All values below are estimates from a machine-learned model of what the named method would give, not calculations or measurements. Some random noise has been added.

ML-DFT (r2SCAN) predicts the interface segregation energy (referenced to the dopant inside the semiconductor, negative if the best interface site attracts it) for the boron-on-Si substitution at an interface site in the a-Ta0.7Ga0.3O2.2/Si(001) stack (remark: an idealized interface; a learned potential made the glass) to be -0.3 eV.
Property: segregation energy (dopant energy at the best interface site minus that inside the semiconductor); system: a substitutional gallium atom at the interface of Yb3Ge5 on Ge(001) (remark: an idealized interface); ML-DFT (r2SCAN) value: about -0.71 eV.
In the case of the carbon-carbon pair (C$_\text{O}$–C$_\text{O}$) in tetragonal germanium(IV) oxide, the complex binding energy (energy released on pairing) for neutral defects from ML-hybrid DFT (HSE06) is about 2.1 eV.
The ML-DFT (r2SCAN) functional places the segregation energy (minimum dopant energy over interface sites minus its energy within the semiconductor) for boron at an interstitial site at the interface of Si(111) with an overlayer of RhGa (remark: an idealized interface) at about -2.0 eV.
Question: For the complex formed when interstitial titanium joins a vacant site bordered by two Ge in substitutional positions in diamond cubic Si (Fd-3m) (remark: all defects neutral), what is the interstitial-to-cluster binding energy in ML-hybrid DFT (HSE06)? Answer: 3.1 eV.
The table lists the ML-hybrid DFT (HSE06) E_b (energy cost of separating the pair) for neutral defects for substitutional Ba adjacent to an interstitial Ni atom in Si-I as about 2.0 eV.
For the nickel-hafnium pair (Ni<sub>i</sub>–Hf<sub>i</sub>) in Si, ML-hybrid DFT (HSE06) gives the pair binding energy (positive = bound) for neutral defects as 1.03 eV.
What does ML-hybrid DFT (HSE06) give for the total cluster binding energy of a single CIn2V defect in diamond cubic Si (Fd-3m) (remark: all defects neutral)? 3.80 eV.
What does ML-hybrid DFT (HSE06) give for the E_bind (neutral pair from neutral constituents, positive means attraction) of the Na–B complex (Na_Si–B_i) in zinc-blende GeSi (F-43m, cubic, ordered alloy structure)? about 4.5 eV.
This section concerns the Pdᵢ–Ag_Si pair in silicon, whose pair binding energy (neutral pair from neutral constituents, > 0 is attractive) in ML-hybrid DFT (HSE06) is about 1.88 eV.
Method: ML-DFT (r2SCAN); property: segregation energy (energy change on moving the dopant from inside the semiconductor to its most stable interface site); structure: interstitial tungsten located at the Si(001)/BaSi (relaxed from COD 2311051) boundary (remark: an idealized interface); value: -1.3 eV.
The ML-DFT (r2SCAN) data give the relaxed separation work (lower of the values for leaving the impurity on the film or on the substrate) for the interface between W(110) and N-terminated ε-TaN-structured TaN(11-21) containing titanium impurities at 3.6e14 cm⁻² (remark: not checked against measurements) as 2.9 J/m^2.
